A fitted model's guesses for possibly hypothetical materials (not simulated directly)

ML-DFT-r2SCAN run on Al₂InN₃ in No. 8 finished: estimated band gap = 2.33 eV
ML-DFT-r2SCAN run on CuMg₆Ti₅ in No. 65 finished: estimated band gap = 0.00 eV
ML-DFT-PBEsol run on IrPW in No. 62 finished: estimated band gap = 0.00 eV
ML-DFT-r2SCAN run on AgCaLa in No. 107 finished: estimated band gap = 0.00 eV
ML-DFT-r2SCAN run on Cu₂HMg₂O₆Sc in No. 15 finished: estimated band gap = 1.28 eV
ML-DFT-r2SCAN run on Li₃Mo₂NbSe₄ in No. 2 finished: estimated band gap = 0.89 eV
ML-DFT-r2SCAN run on Ca₅Dy₂Pt₃ in No. 72 (remark: 4f levels left out) finished: estimated band gap = 0.00 eV
ML-r2SCAN+U run on C₄H₃BrN₂O in No. 15 finished: estimated band gap = 3.05 eV
ML-r2SCAN+U run on ordered Ta₀.₂₅Nb₀.₇₅VO₅ in No. 9 finished: estimated band gap = 2.48 eV
ML-DFT-r2SCAN run on Mg4VC4 in C222 finished: estimated band gap = 0.00 eV
ML-DFT-r2SCAN run on Mg₅Si₃ in No. 25 finished: estimated band gap = 0.00 eV
ML-DFT-r2SCAN run on CuGeNiSr in No. 160 finished: estimated band gap = 0.00 eV
ML-r2SCAN+rVV10 run on C₁₈H₄CuF₁₀N₂O₄ in No. 2 finished: estimated band gap = 1.69 eV
ML-r2SCAN+rVV10 run on MnIn2Pb4Se2S6 in P-1 finished: estimated band gap = 0.89 eV
ML-r2SCAN+rVV10 run on Se₄TiTl₄ in No. 14 finished: estimated band gap = 1.87 eV
ML-r2SCAN+rVV10 run on Be₂F₁₆K₂Mg₃Tl₄ in No. 1 finished: estimated band gap = 4.71 eV
ML-DFT-r2SCAN run on Ag₂Ba₂MgTi₂ in No. 164 finished: estimated band gap = 0.00 eV
ML-DFT-r2SCAN run on Hf₃LaO₁₂Rb₄Sb in No. 156 finished: estimated band gap = 3.95 eV
ML-r2SCAN+rVV10 run on Nb2MoPd4 in I4/mmm finished: estimated band gap = 0.00 eV
ML-DFT-r2SCAN run on GaScY in No. 139 finished: estimated band gap = 0.00 eV
ML-r2SCANh run on ordered Hf₀.₂₅Ti₀.₇₅MgN₂ in No. 8 finished: estimated band gap = 1.70 eV
ML-DFT-r2SCAN run on La₂Mg₃Sn₃ in No. 47 finished: estimated band gap = 0.00 eV
ML-r2SCAN+rVV10 run on BCaF₅ in No. 31 finished: estimated band gap = 7.71 eV
ML-DFT-r2SCAN run on IrSSi in No. 14 finished: estimated band gap = 1.29 eV